PaO2Br (Cmcm, orthorhombic) by ML-r²SCAN shifted to the HSE06 gap with spin–orbit coupling => photon energy at which the direct absorption coefficient reaches 1 μm⁻¹ 3.7 eV